Typical ML-estimated hardness of Cu8SnS6: 1.70 GPa